formula  symmetry  case  method  lattice heat conductivity [W/m-K]
orthorhombic NaCs3Ge4  Cmcm, no. 63  at 300 K  ML-r2SCAN  0.37